Cs₂Hg₃Se₄ in Ibam
functional: ML-HSE06
predicted bandgap: 2.33 eV

non-crystalline boron tellurium oxide (Te/(B+Te) = 0.37)
functional: ML-r2SCAN+rVV10
remark: a learned potential made the glass
ρ: 3.83 g/cm3

Cu₂HgGeTe₃S in Cm
functional: ML-r2SCAN+rVV10
bulk modulus B_0: 58 GPa

non-crystalline SiTaTiAlON (25.8 at.% Si, 3.8 at.% Ta, 2.4 at.% Ti, 2.4 at.% Al, 57.7 at.% O and 7.9 at.% N)
functional: ML-HSE06
remark: a learned potential made the glass
predicted bandgap with tail states: 3.73 eV